Estimates, from a fitted model

Columns: ML-estimated polycrystalline bulk modulus [GPa]; ML-estimated Debye temperature [kelvins]; ML-estimated thermal conductivity [W m⁻¹ K⁻¹]; ML-estimated nanoindentation hardness [GPa]; ML-estimated ΔH_f [eV atom⁻¹]
Ba₉Y₂Ti₅O₂₂: 90, 376, 1.3, 6.0, -3.4
Yb₂ZnI₈: 13, 106, 0.61, 0.94, -1.3
VPt₂.₀₇Co₀.₉₃: 240, 363, 27, 3.83, -0.34
Ti₀.₉₂₄Al₁.₀₄₈W₀.₀₂₆₃V₀.₀₀₁₇: 110, 524, 27, 3.87, -0.39
TiSn: 100, 321, 4.4, 4.84, -0.43
InO₂: 190, 430, 13, 8.3, -1.5
CsTeH₅: 8, 140, 1.3, 0.93, -0.14
Ta₄NiSe₄: 78, 219, 2.0, 4.54, -0.69